Machine-learning estimates, not calculations

Crystal; Method; Work of separation [J/m²]
P63/mmc Ru(10-11) on P4/mmm PdHg(101); surrogate r²SCAN+rVV10; 3.33
ZrIr3(100) [Pm-3m]/Pd20Te7(01-12) [R-3] junction; surrogate r²SCAN+rVV10; 3.75